Surrogate-model predictions

We ran ML-predicted HSE06 on Zr on Al's site next to interstitial vanadium (V, which isn't a vacancy) in alpha-Al2O3 (space group R-3c) and found that its binding energy Eb for Zr_Al⁻¹ + vanadiumᵢ⁻¹ -> (Zr_Al-vanadiumᵢ)⁻² (positive = bound) is 1.73 eV.
We ran ML-estimated HSE06 on the (Liᵢ–La_In) defect complex in InGaZnO₄ (space group #10) (chemically ordered alloy) and found that its binding energy Eb for La_In⁰ + Liᵢ⁺¹ -> (La_In-Liᵢ)⁺¹ (positive = bound) is 0.1 eV.
When the (Mnᵢ–In_Si) defect complex in Si-I is calculated with ML-predicted HSE06, the binding energy Eb for EF = Ev + Eg/2 (positive = bound) is 0.98 eV.
When Ni on Si's site next to O on C's site in 4H-SiC (space group P63mc) is calculated with ML-estimated HSE06, the binding energy Eb for Ni_Si⁻¹ + O_C⁺¹ -> (Ni_Si-O_C)⁰ (positive = bound) is 3.21 eV.